Machine-learning estimates, not calculations

Task: estimate the ML-r2SCAN+rVV10 result for P213 CoSi(100) on I41/amd WB(112).
Answer: ideal work of separation (W_sep) 3.94 J m-2

Q: What does ML-r2SCAN+rVV10 give for Pm-3n Nb₃Sn(110) on top of Fm-3m LiCl(100) (remark: this method failed a lab check: work of separation)?
A: The ideal work of separation (W_sep) is 0.58 J m-2.

Task: estimate the ML-r2SCAN+rVV10 result for P4₂/mnm CoGa₃(111) on top of P4₂/mnm FeGa₃(111) (remark: this method failed a lab check: work of separation).
Answer: ideal work of separation (W_sep) 2.44 J m-2

Q: What does ML-r2SCAN+rVV10 give for R-3m KDyS₂(10-14) on top of Fm-3m SnF₃(110)?
A: The ideal work of separation (W_sep) is 0.62 J m-2.

Q: What does ML-r2SCAN+rVV10 give for Re(0001) on top of Mo-terminated MoB₂(0001) (remark: this method has passed no lab check, and failed one on pairs that react)?
A: The separation work is 5.22 J m-2.

Task: estimate the ML-r2SCAN+rVV10 result for I-4 ZnAl₂Te₄(100) on top of Pm-3m BaSnO₃(100).
Answer: ideal work of separation (W_sep) 0.39 J m-2

Q: What does ML-r2SCAN+rVV10 give for Pnma ZrGe(001) on top of Ibam SiSe₂(010) (remark: this method failed a lab check: work of separation)?
A: The ideal work of separation (W_sep) is 0.52 J m-2.

Task: estimate the ML-r2SCAN+rVV10 result for Fm-3m NiSi2(111) on Pm-3m SrHg(100).
Answer: ideal work of separation (W_sep) 2.18 J m-2

Task: estimate the ML-r2SCAN+rVV10 result for P4/mbm V₃B₂(110) on top of P-3m1 Sm₂O₂Se(01-11) (remark: this method failed a lab check: work of separation).
Answer: ideal work of separation (W_sep) 2.67 J m-2

Q: What does ML-r2SCAN+rVV10 give for Pm-3m ScPt₃(100) on top of P6/mmm ZrB₂(11-20)?
A: The ideal work of separation (W_sep) is 4.4 J m-2.

Q: What does ML-r2SCAN+rVV10 give for Pbcn W₂C(010) on top of Pm-3m YAg(110)?
A: The ideal work of separation (W_sep) is 3.88 J m-2.

Q: What does ML-r2SCAN+rVV10 give for Pm-3m VTc(110) on top of R-3m B₆P(10-11) (remark: this method failed a lab check: work of separation)?
A: The ideal work of separation (W_sep) is 5.16 J m-2.

Task: estimate the ML-r2SCAN+rVV10 result for Pm-3m TiRu(110) on top of Pm-3m K₃OI(110) (remark: this method failed a lab check: work of separation).
Answer: ideal work of separation (W_sep) 0.53 J m-2

Q: What does ML-r2SCAN+rVV10 give for Im-3m Na(100) on top of Fd-3m ZnRh₂O₄(100) (remark: this method failed a lab check: work of separation)?
A: The ideal work of separation (W_sep) is 2.82 J m-2.

Task: estimate the ML-r2SCAN+rVV10 result for P4/mmm MnPd(001) on top of P4/mbm Hf₃Ge₂(100).
Answer: ideal work of separation (W_sep) 3.6 J m-2

Task: estimate the ML-r2SCAN+rVV10 result for P-31c Ti₆O(0001) on top of I4/mcm SrS₂(001) (remark: this method failed a lab check: work of separation).
Answer: ideal work of separation (W_sep) 3.58 J m-2